Estimates for ideal, clean interfaces

When Pt-terminated PtCoO2 (0001) (delafossite structure) covered by TiAl (101) is calculated with ML-predicted r2SCAN+rVV10 (remark: this method has passed no lab check, and failed one on pairs that react), the ideal work of separation is 6.53 J m-2.

When W(110) on VN(110) (rock salt structure) is calculated with ML-predicted r2SCAN+rVV10 (remark: this method has passed no lab check, and failed one on pairs that react), the ideal work of separation is 4.5 J m-2.

When P6/mmm YCo5(10-10) on Im-3m V(100) is calculated with ML-predicted r2SCAN+rVV10, the ideal work of separation is 5.29 J m-2.

We ran ML-predicted r2SCAN+rVV10 on Im-3m Na(110) on Pm-3m PaIr3(100) and found that its ideal work of separation is 1.88 J m-2.